Surrogate-model predictions

Q: What does estimated r2SCAN+rVV10 give for I41/amd MoB(001) on R32 Ni3Se2(10-11)?
A: The work of separation is 1.79 J/m².

Task: estimate the estimated r2SCAN+rVV10 result for Cr3C(010)/BiNbO4(110) (remark: this method failed a lab check: work of separation).
Answer: work of separation 3.71 J/m²

Q: What does estimated r2SCAN+rVV10 give for NiAl(110) on a Ga2O3(010) (β-gallia structure) substrate (remark: this method failed a lab check: a work of adhesion's change between two substrates)?
A: The work of separation is 2.78 J/m².

Q: What does estimated r2SCAN+rVV10 give for cubic C(110)/Nd2O2Se(0001)?
A: The work of separation is 1.66 J/m².

Q: What does estimated r2SCAN+rVV10 give for CrSb(10-10)/SnO(001) (remark: this method failed a lab check: work of separation)?
A: The work of separation is 0.36 J/m².

Task: estimate the estimated r2SCAN+rVV10 result for Ag(111)/Y3Ge5(010).
Answer: work of separation 1.56 J/m²

Q: What does estimated r2SCAN+rVV10 give for Im-3m V(110) on P63/mmc SrIn2P2(10-10) (remark: this method failed a lab check: work of separation)?
A: The work of separation is 2.03 J/m².

Task: estimate the estimated r2SCAN+rVV10 result for Fm-3m Ca(100) on Im-3m Mo(100).
Answer: work of separation 1.85 J/m²